ML estimates for real and hypothetical materials (not first-principles results)

In0.375Ga0.625As/Hg0.25Zn0.75S on GaSb(110); ML-HSE06+SOC (remark: this method failed a lab check); valence band step from Hg$_{0.25}$Zn$_{0.75}$S to In$_{0.375}$Ga$_{0.625}$As 0.8 eV
monoclinic Ca$_3$Y$_3$Sn$_5$Ge$_5$ (Cm), Ge vacancy (v$_{\mathrm{Ge}}$) diffusion, path: the easiest; ML-r2SCAN on a learned potential's paths; diffusion barrier 0.8 eV
orthorhombic MgMnOSe (Pnma); ML-DFT-r2SCAN; electron effective mass 0.4 mₑ
Zn2Si2AsP3 (C2); ML-r2SCANh (remark: without LO-TO splitting); ω$_{max}$(Γ) 489 cm^-1